Estimates from a network trained on simulations for possibly hypothetical materials (not first-principles results).

monoclinic BaZn7 (space group C2/m, no. 12) by ML-r²SCAN → ρλ 17.0 ×10⁻¹⁶ Ω m²
tetragonal Sr2AgAu3Bi4 (space group P-4m2, no. 115) by ML-r2SCAN+rVV10 → ρλ 26.8 ×10⁻¹⁶ Ω m²
monoclinic Pd2Au3Sn2 (space group C2/m, no. 12) by ML-r²SCAN → ρλ 13.4 ×10⁻¹⁶ Ω m²
trigonal Sc6Ti3C8 (space group P-31m, no. 162) by ML-r²SCAN → ρλ 24.5 ×10⁻¹⁶ Ω m²